Properties predicted by machine learning for possibly hypothetical materials:

With ML-r2SCAN+rVV10, we obtain for monolayer WSSe (S side down) on Zn(0001) an unrelaxed work of separation W_sep of 0.45 J m⁻².
Calculations on monolayer h-BN on TiSe2 with ML-r2SCAN+rVV10 yield an unrelaxed work of separation W_sep of 0.26 J m⁻².
With ML-r2SCAN+rVV10, we obtain for 1L-ZrS3 supported on ZrTe2 an unrelaxed work of separation W_sep of 0.27 J m⁻².
Calculations on 1L-GaSe supported on Pd (100) with ML-r2SCAN+rVV10 yield an unrelaxed work of separation W_sep of 1.25 J m⁻².
Calculations on 1L-WSe2 supported on Ti (0001) with ML-r2SCAN+rVV10 yield an unrelaxed work of separation W_sep of 1.61 J m⁻².
Calculations on 1L-WSi2N4 supported on Ta2Se with ML-r2SCAN+rVV10 yield an unrelaxed work of separation W_sep of 0.35 J m⁻².
With ML-r2SCAN+rVV10, we obtain for 1L-PtS2 supported on Cu (110) an unrelaxed work of separation W_sep of 1.43 J m⁻².
Calculations on 1L-Sb2Te3 supported on Sb (01-12) with ML-r2SCAN+rVV10 yield an unrelaxed work of separation W_sep of 0.37 J m⁻².
With ML-r2SCAN+rVV10, we obtain for 1L-ZrNCl supported on Td-WTe2 an unrelaxed work of separation W_sep of 0.22 J m⁻².
With ML-r2SCAN+rVV10, we obtain for monolayer MoSSe (S side down) on graphite an unrelaxed work of separation W_sep of 0.33 J m⁻².
With ML-r2SCAN+rVV10, we obtain for 1L-MoSi2N4 supported on Ag (100) an unrelaxed work of separation W_sep of 0.43 J m⁻².
Calculations on 1L-Sb2Te3 supported on Ni (100) with ML-r2SCAN+rVV10 yield an unrelaxed work of separation W_sep of 2.68 J m⁻².
Calculations on 1L-SnO supported on MoSi2 (110) with ML-r2SCAN+rVV10 yield an unrelaxed work of separation W_sep of 1.30 J m⁻².
With ML-r2SCAN+rVV10, we obtain for 1L-GaS supported on Zn (10-10) an unrelaxed work of separation W_sep of 0.31 J m⁻².
With ML-r2SCAN+rVV10, we obtain for monolayer HfS2 on As(01-12) an unrelaxed work of separation W_sep of 0.34 J m⁻².
Calculations on monolayer PdS2 on TiTe2 with ML-r2SCAN+rVV10 yield an unrelaxed work of separation W_sep of 0.27 J m⁻².
With ML-r2SCAN+rVV10, we obtain for 1L-PbI2 supported on Ir (100) an unrelaxed work of separation W_sep of 1.65 J m⁻².
With ML-r2SCAN+rVV10, we obtain for 1L-InSe supported on Pt (100) an unrelaxed work of separation W_sep of 1.39 J m⁻².
Calculations on 1L-InSe supported on Ru (11-20) with ML-r2SCAN+rVV10 yield an unrelaxed work of separation W_sep of 4.27 J m⁻².
With ML-r2SCAN+rVV10, we obtain for 1L-PdS2 supported on CoSi2 (111) an unrelaxed work of separation W_sep of 1.14 J m⁻².
Calculations on 1L-α-In2Se3 (octahedral In down) supported on TaS2 with ML-r2SCAN+rVV10 yield an unrelaxed work of separation W_sep of 0.26 J m⁻².
Calculations on 1L-SnSe supported on Ti3C2Cl2 with ML-r2SCAN+rVV10 yield an unrelaxed work of separation W_sep of 0.28 J m⁻².
With ML-r2SCAN+rVV10, we obtain for 1L-BiOBr supported on Al (110) an unrelaxed work of separation W_sep of 0.31 J m⁻².
With ML-r2SCAN+rVV10, we obtain for 1L-α-In2Se3 (tetrahedral In down) supported on HfTe2 an unrelaxed work of separation W_sep of 0.26 J m⁻².
Calculations on 1L-GaSe supported on Au (111) with ML-r2SCAN+rVV10 yield an unrelaxed work of separation W_sep of 0.50 J m⁻².
With ML-r2SCAN+rVV10, we obtain for 1L-GaTe supported on TiSe2 an unrelaxed work of separation W_sep of 0.25 J m⁻².
With ML-r2SCAN+rVV10, we obtain for monolayer WSe2 on NbSe2 an unrelaxed work of separation W_sep of 0.32 J m⁻².
Calculations on 1L-ZrS2 supported on Bi (01-12) with ML-r2SCAN+rVV10 yield an unrelaxed work of separation W_sep of 0.38 J m⁻².
With ML-r2SCAN+rVV10, we obtain for 1L-α-In2Se3 (tetrahedral In down) supported on CoSi2 (110) an unrelaxed work of separation W_sep of 0.82 J m⁻².
With ML-r2SCAN+rVV10, we obtain for 1L-HfS2 supported on In (001) an unrelaxed work of separation W_sep of 0.45 J m⁻².
Calculations on monolayer GaSe on NiSi2(110) with ML-r2SCAN+rVV10 yield an unrelaxed work of separation W_sep of 0.33 J m⁻².
Calculations on 1L-GeSe supported on NiSi2 (111) with ML-r2SCAN+rVV10 yield an unrelaxed work of separation W_sep of 1.09 J m⁻².